Task: estimate the ML-r²SCAN+rVV10 result for the IrO2 (110)/ML InSe junction.
Answer: Wad (unrelaxed) 0.65 J/m²

Task: estimate the ML-r²SCAN+rVV10 result for the PtTe2/ML α-In2Se3 (tetrahedral In down) junction.
Answer: Wad (unrelaxed) 0.29 J/m²